Surrogate-model predictions for known or invented materials:

When a-Hf6Sb13Te3Se78 is calculated with ML-r²SCAN+rVV10 (remark: a learned potential made the glass), the formation energy E_f is -0.16 eV/atom.